Task: estimate the ML-r2SCAN, quasi-harmonic to first order result for Ga2Mn2Si [P-3m1, #164].
Answer: direction-averaged linear expansion coefficient α_L(300 K) computed with the r2SCAN functional 15.3 ×10⁻⁶ K⁻¹

Q: What does ML-r2SCAN, quasi-harmonic to first order give for S3Co [Pm-3n, #223]?
A: The direction-averaged linear expansion coefficient α_L(300 K) computed with the r2SCAN functional is 11.0 ×10⁻⁶ K⁻¹.